formula; theory; remark; E_form [eV/atom]
a-Al-Zr-B-Si-O (cation ratio Al:Zr:B:Si = 44:20:19:17); ML-r²SCAN+rVV10; a learned potential made the glass; -3.12